## crystalline Hf3ZrC4 on amorphous SiO2
ML-r2SCAN results
remark: a learned potential made the glass; this method failed a lab check
effective work function: 4.38 eV

## crystalline Zr3MoC4 on amorphous ZrO2
ML-r2SCAN results
remark: a learned potential made the glass; this method failed a lab check
effective work function: 4.04 eV

## chromium dioxide (101) grown on TbNiSb(110)
ML-r²SCAN+rVV10 results
remark: this method failed a lab check
interface separation energy: 2.60 J m⁻²

## Mg3CdS4 in I-42m, temperature: 300
ML-r²SCAN+rVV10 results
direction-averaged phonon thermal conductivity of the isotopically pure crystal at 300 K from the Boltzmann transport equation with r2SCAN: 11.1 W/m-K

## zinc gallate (110)/SiGe(110)
ML-r²SCAN+rVV10 with HSE06 band edges results
valence band offset E_v(film) − E_v(substrate): -3.65 eV

## Ge/AlP on GaAs(001)
ML-HSE06 + SOC results
remark: this method failed a lab check
valence band offset E_v(first layer) − E_v(second layer): 1.54 eV

## Ni₃Cd on an amorphous hafnium oxide substrate
ML-r2SCAN results
remark: a learned potential made the glass; this method failed a lab check
effective work function: 3.99 eV

## strontium yttrium selenide SrY₃Se₄ in P6₃/mmc, #194, strontium vacancy migration, path: the easiest
ML-r²SCAN+rVV10 on a learned potential's paths results
E_mig: 1.12 eV

## melt-quenched amorphous Te₀.₄₇Ge₀.₁₉Ag₀.₁₇Se₀.₁₇
ML-r²SCAN+rVV10 results
remark: a learned potential made the glass
volumetric mass density: 5.98 g/cm^3

## Rb3YNb2O8 in P-3m1
ML-r2SCAN results
conduction-band effective mass: 0.89 m_e

## SrₓCa₁₋ₓTiO₃ (x = 0.5)–Y₀.₅Bi₀.₅In₀.₂₅Lu₀.₇₅O₃ heterointerface (substrate: SrTiO₃(001))
an ML model of a dielectric-dependent hybrid + SOC results
remark: this method failed a lab check
valence band offset E_v(first layer) − E_v(second layer): -1.08 eV

## yttrium indium gallium arsenide YIn₃Ga₄As₈ in Cc, #9
ML-r²SCANh results
remark: without LO-TO splitting
highest phonon wavenumber at q = 0 (without LO–TO splitting): 266 cm^-1

## amorphous Sb39Ge13Te41Se7
ML-r²SCAN with HSE06's shift results
remark: a learned potential made the glass; this method failed a lab check
estimated Tauc bandgap E_g: 0.51 eV

## intermetallic TiRu₃Pd₈ in P3m1, #156
ML-r2SCAN results
plasma frequency: 4.00 eV

## aluminum zinc tin hydride Al₁₂ZnSn₃H₆ in I4mm, #107
ML-r2SCAN results
elastic shear modulus: 24.8 GPa

## aluminum phosphide (110)/RbNdO₂(101̄4)
ML-r²SCAN+rVV10 with HSE06 band edges results
remark: 4f levels left out
valence band offset E_v(film) − E_v(substrate): 1.31 eV

## CsPrCdTe₂S in P3̄m1, #164, cadmium vacancy
ML-DD-RSH-CAM results
remark: further charges may be stable; 4f levels left out
acceptor ionization energy (0/−): 0.77 eV

## potassium magnesium indium bromide K₃MgIn₃Br₈ in R3̄m, #166
ML-r²SCAN+rVV10 results
estimated band gap E_g: 2.87 eV

## Be4P3Se in Cmmm
ML-r2SCAN results
electron-phonon resistivity at 300 K: 22.8 μΩ-cm

## zinc selenide–Si₁₋ₓSnₓ (x = 0.125) heterointerface (substrate: GaAs(001))
ML-HSE06 + SOC results
remark: this method failed a lab check
valence band offset E_v(first layer) − E_v(second layer): -1.04 eV

## La₀.₅Bi₀.₅Al₀.₇₅Sc₀.₂₅O₃–BaₓSr₁₋ₓTiO₃ (x = 0.5) heterointerface (substrate: K₀.₅Ag₀.₅NbO₃(001))
an ML model of a dielectric-dependent hybrid + SOC results
remark: this method failed a lab check
valence band offset E_v(first layer) − E_v(second layer): 0.10 eV

## amorphous Ge30Sb20Te50
an ML model of a learned potential results
volumetric mass density: 5.73 g/cm^3

## amorphous Sb35Te9Se56
ML-r2SCAN results
remark: a learned potential made the glass
low-frequency dielectric constant: 29.9

## KCuAsO₄ in I4̄, #82
ML-r2SCAN results
hole effective mass m_h*: 9.2 m_e

## Ba₉Cd₃Te₈S₄ in Immm, #71
ML-HSE06 results
high-frequency dielectric constant: 5.65

## strontium zinc oxide Sr₄ZnO in P4/nmm, #129, (111) facet
ML-r2SCAN results
vacuum work function: 2.64 eV

## vanadium sulfide V₂S in P4/nmm, #129
ML-r²SCAN+rVV10 results
estimated band gap E_g: 0.00 eV

## palladium antimonide/zinc oxide (0001) Schottky contact
ML-r²SCAN with HSE06 band edges results
remark: this method failed a lab check
Schottky barrier Φ_n: -0.25 eV

## platinum (Pt) in Fm3̄m, #225, isolated Ru solute atom
ML-r2SCAN results
E_sol relative to the pure solute element: -0.08 eV

## crystalline In₃MnN₄ on an amorphous zirconia substrate
ML-r2SCAN results
remark: a learned potential made the glass; this method failed a lab check
effective work function: 4.08 eV

## melt-quenched amorphous Si₀.₇₃Sr₀.₁₁Al₀.₀₉Mg₀.₀₇O₁.₇₈
an ML model of a learned potential results
volumetric mass density: 2.55 g/cm^3

## molybdenum(110) in contact with molybdenum diboride (101̄4)
ML-r²SCAN+rVV10 results
remark: this method failed a lab check
work of interfacial separation per unit area: 4.62 J m⁻²